Surrogate-model predictions for materials that may not exist (not first-principles results)

ML-r2SCAN with HSE06 band edges run on hexagonal Bi3(TeO6)(BO3) (P6_3, hexagonal), Pb_Bi center (remark: further charges may be stable) finished: (+/0) donor level above the valence band = 0.98 eV
ML-DD-RSH-CAM run on monoclinic Ag2ZnSiS4 (Pc, monoclinic), Al_Zn center (remark: further charges may be stable) finished: (+/0) donor level above the valence band = 3.44 eV